Crystal & Space group & Theory & Birefringence Δn \\
\hline
BaSrMnSe3 & Pnma & ML-r2SCAN+rVV10 and HSE06 & 0.030 \\
Sr2SbN3 & Cmc21 & ML-r²SCAN & 0.124 \\
InAl2P3 & Cc & ML-HSE & 0.018 \\
PdZn$_{4}$S$_{3}$O$_{3}$ & R$\bar{3}$c, No. 167 & ML-HSE & 0.309 \\